{"compound": "Sr", "space_group": "P63/mmc", "system": "dilute Cu solute", "method": "ML-r²SCAN", "solution energy relative to the elemental solute [eV]": 0.86}
{"compound": "monoclinic CsKIn2Sb8", "space_group": "C2", "system": "vacant In site (VIn), in the growth limit that most favours this defect", "method": "ML-r²SCAN+rVV10 with HSE06 band edges", "remark": "further charges may be stable", "midgap formation energy [eV]": 1.48}
{"compound": "rhombohedral BiO2 (10-14) surface", "space_group": "R3m", "method": "ML-r²SCAN", "surface energy γ [J m-2]": 0.52}
{"compound": "La2BiO2(101)/cubic CdS(100) interface", "method": "ML-r²SCAN+rVV10 with HSE06 band edges", "remark": "this method failed a lab check", "electron injection barrier [eV]": 0.09}
{"compound": "orthorhombic PbHo2Te4", "space_group": "Pnma", "system": "neutral vacant Te site (VTe), Te-rich conditions", "method": "ML-r²SCAN", "E_form [eV]": 2.95}
{"compound": "trigonal Ti3CoGa2 (01-14) surface", "space_group": "P-3m1", "method": "ML-r²SCAN+rVV10", "surface energy γ [J m-2]": 2.10}
{"compound": "Ba3MgTc2O9", "space_group": "P-3m1", "system": "neutral O vacancy, O-rich", "method": "ML-r²SCAN", "E_form [eV]": 3.96}
{"compound": "rhombohedral Sr6CaHf(BO3)6 (11-20) surface", "space_group": "R-3", "system": "from the bulk band edges", "method": "ML-HSE06", "ionization potential [eV]": 5.08}